- trigonal KSrSbCl6 (space group P312): ML-DFT-HSE06 estimated E_gap 4.33 eV